Machine-learning estimates for known or invented materials

[ML-r²SCAN+rVV10] Al5As3Te3 in #156: bulk over shear modulus = 1.66
[ML-r2SCAN] Ca4ZnSn3 in #123: bulk over shear modulus = 1.55
[ML-r2SCAN] Ca6CuMo2Pd3 in #123: bulk over shear modulus = 2.11
[ML-r2SCAN] Mn10GaCo6CuRu6 in #71: bulk over shear modulus = 1.92
[ML-r2SCAN] V4CrMoW2 in #12: bulk over shear modulus = 3.03
[ML-r2SCAN] H5Mg2 in #15: bulk over shear modulus = 1.49
[ML-r²SCAN+U] La5Ti5O17 in #58: bulk over shear modulus = 2.00
[ML-r2SCAN] YMg4VZnGa2Ag in #107: bulk over shear modulus = 1.55
[ML-r²SCAN+rVV10] KTl3PbI6 in #4: bulk over shear modulus = 2.27
[ML-r2SCAN] EuPt2 in #74: bulk over shear modulus = 2.47
[ML-r2SCAN] LiFe2Pd3Al6 in P-3m1: bulk over shear modulus = 1.76
[ML-r2SCAN] Cu5In in #189: bulk over shear modulus = 3.67
[ML-r²SCAN+rVV10] Cr3TeSe2 in R-3m: bulk over shear modulus = 2.70
[ML-r2SCAN] Mg2Rh2B in #47: bulk over shear modulus = 2.14
[ML-r²SCAN+rVV10] C10H8Br2CdCl2N2 in #14: bulk over shear modulus = 2.68
[ML-r2SCAN] InYMoO6 in #102: bulk over shear modulus = 2.51
[ML-r2SCAN] CsBiAs4O12 in #4: bulk over shear modulus = 1.77
[ML-r2SCAN] LaZr6Si3SbN12 in #186: bulk over shear modulus = 1.97
[ML-r2SCAN] VNi3Zn2 in #123: bulk over shear modulus = 2.29
[ML-r²SCAN+rVV10] Ta7MoSe10S6 in P1: bulk over shear modulus = 1.56
[ML-r2SCAN] ScMgSn2 in #123: bulk over shear modulus = 4.16
[ML-r2SCAN] BaLaCa2Pd in #119: bulk over shear modulus = 1.94
[ML-r2SCAN] SmV in Pm-3m: bulk over shear modulus = 2.09
[ML-r2SCAN] Ba3Ag2Ga in #123: bulk over shear modulus = 1.85